a-Zr30.7Al9.2O30.1N30.1 | ML-r²SCAN+rVV10 (remark: a learned potential made the glass) | Young's modulus 153 GPa
amorphous germanium-arsenic-tellurium (55 at.% Ge, 17 at.% As and 28 at.% Te) | ML-r²SCAN+rVV10 (remark: a learned potential made the glass) | Young's modulus 41.3 GPa
a-Zr30.5Ba11.3O29.7N28.5 | ML-r²SCAN+rVV10 (remark: a learned potential made the glass) | Young's modulus 92 GPa
a-Bi-Zr-Al-Si-O (cation ratio Bi:Zr:Al:Si = 62:22:10:6) | ML-r²SCAN+rVV10 (remark: a learned potential made the glass) | Young's modulus 61 GPa
iron-niobium-boron metallic glass (66 at.% Fe, 4 at.% Nb and 30 at.% B) | ML-r2SCAN meta-GGA (remark: a learned potential made the glass; the modulus is about 15% above a fully relaxed glass's) | Young's modulus 202 GPa
amorphous germanium-antimony-tellurium (25 at.% Ge, 10 at.% Sb and 65 at.% Te) | ML-r²SCAN+rVV10 (remark: a learned potential made the glass) | Young's modulus 22.0 GPa
a-Zr-Lu-Al-O (cation ratio Zr:Lu:Al = 75:14:11) | ML-r²SCAN+rVV10 (remark: a learned potential made the glass) | Young's modulus 137 GPa
amorphous calcium-nickel-boron (19 at.% Ca, 18 at.% Ni and 63 at.% B) | ML-r2SCAN meta-GGA (remark: a learned potential made the glass; the modulus is about 15% above a fully relaxed glass's) | Young's modulus 127 GPa